Estimates, from a fitted model

# ML-estimated Debye temperature Θ_D [kelvin]; ML-estimated formation enthalpy [eV/at.]; ML-estimated melting point [kelvin]; ML-estimated shear modulus [GPa]; ML-estimated highest zone-center phonon frequency [meV]
Lu3Ti2 is 210 -0.08 1487 28.8 23
SbSeYb is 210 -1.39 1630 31.7 23
Ba0.6375Ca0.2125Ir4As12 is 300 -0.52 1610 66 37
Co5La3O12 (space group Ia-3d, #230) is 450 -2.29 1843 67 87
Ta7Co is 260 -0.06 2302 79 28
LaMn2 is 220 -0.03 1204 24.3 29
Mg2MnNbO6 is 580 -2.80 1890 81 98
SrIr2As2 (space group P4/mmm) is 200 -0.66 1674 31.6 33